Estimated by a model fitted to DFT

In0.5Ga0.5As, with In and Ga in alternate (001) planes (the real alloy is mostly random), Al on In's site next to interstitial Ni | ML-estimated HSE06 | binding energy with pair and constituents neutral: 0.11 eV
cubic In2O3, Sn on In's site next to interstitial C | estimated HSE06 | energy gain upon Sn_In(+1) + C_i(+4) → Sn_In–C_i(+5): -1.54 eV
β-Si3N4, single Al atom replacing Si as a nearest neighbour of the Al_Si substitutional defect | surrogate HSE06 | energy lowering upon pairing, Al_Si(0) + Al_Si(0) → Al_Si–Al_Si(0): 0.31 eV
θ-Al2O3, B on Al's site next to P on O's site | estimated HSE06 | binding energy for all-neutral constituents: 1.1 eV
fluorite CeO2, nearest-neighbor pair of substitutional Ca on the Ce sublattice and C in place of one O atom | surrogate HSE06 (remark: shallow levels aren't counted) | transition level for +2/0 relative to the VBM: 2.62 eV
Hf0.5Zr0.5O2 in hafnia's polar orthorhombic form, with Hf and Zr in alternate (001) planes, K_Hf-H_i pair | ML-HSE06 | binding energy of the pair in charge state 0: 0.6 eV
wurtzite GaN, first-neighbour pair formed by Zr substituting for Ga and a single Sc atom replacing Ga | ML-estimated HSE06 | binding energy of the pair in charge state +1: 0.09 eV
monoclinic ZrO2 (space group P21/c), nearest-neighbor pair of a Cu_i interstitial and yttrium substituting for zirconium | estimated HSE06 | equilibrium binding energy at the conduction band's bottom: 0.05 eV